Properties predicted by machine learning for materials that may not exist (not calculations)

## triclinic zinc fluoride (ZnF₂) (P1), neutral Zn vacancy (VZn), at the Zn-rich extreme
ML-r²SCAN+U results
E_f: 8.9 eV

## Be17In3Mo2Pt (P42/mmc), neutral Pt vacancy, Pt-rich
ML-DFT-r2SCAN results
E_f: 4.3 eV

## cubic Co₂MnSi (F4̄3m), neutral Co vacancy (VCo), at the Co-rich extreme
ML-DFT-r2SCAN results
E_f: 0.9 eV

## tetragonal Li₅O₂S₂Tl (P4₂/nmc), neutral O vacancy (VO), at the O-rich extreme
ML-DFT-r2SCAN results
E_f: 2.9 eV

## orthorhombic GaNd₂Se (Cmcm), neutral Se vacancy (VSe), at the Se-rich extreme
ML-DFT-r2SCAN results
E_f: 4.8 eV

## tetragonal lithium arsenate (Li₃AsO₄) (I4̄2m), neutral O vacancy (VO), at the O-rich extreme
ML-r²SCAN+U results
E_f: 3.5 eV

## tetragonal PSr₂ (I4/mmm), neutral Sr vacancy (VSr), at the Sr-rich extreme
ML-r²SCAN+rVV10 results
E_f: 0.7 eV

## triclinic BeCl₁₂Mo₄V₂ (P1), neutral Cl vacancy (Vac_Cl), at the Cl-rich extreme
ML-r²SCAN+rVV10 results
E_f: 3.9 eV

## chalcopyrite BeP₂Sn, neutral P vacancy (VP), at the P-rich extreme
ML-DFT-r2SCAN results
E_f: 2.2 eV

## tetragonal NaSe₂Tb (I4₁/amd), neutral Se vacancy (VSe), at the Se-rich extreme
ML-DFT-r2SCAN results
E_f: 4.8 eV

## orthorhombic S₃SmY (Pnma), neutral S vacancy (VS), at the S-rich extreme
ML-r²SCAN+rVV10 results
E_f: 3.8 eV

## cubic CoNi₂O₆Ta (Fm3̄m), neutral O vacancy (VO), at the O-rich extreme
ML-DFT-r2SCAN results
E_f: 4.0 eV

## Ba3SbN (Pm-3m), neutral N vacancy, N-rich
ML-DFT-r2SCAN results
E_f: 1.8 eV

## Sm3Si2O6Cl5 (C2/m), neutral Cl vacancy, Cl-rich
ML-DFT-r2SCAN results
E_f: 4.8 eV

## BaC2O4·2H2O (P21/c), neutral O vacancy, O-rich
ML-r²SCAN+rVV10 results
E_f: 3.3 eV

## cubic Bi₃Sr (Pm3̄m), neutral Bi vacancy (VBi), at the Bi-rich extreme
ML-DFT-r2SCAN results
E_f: 0.3 eV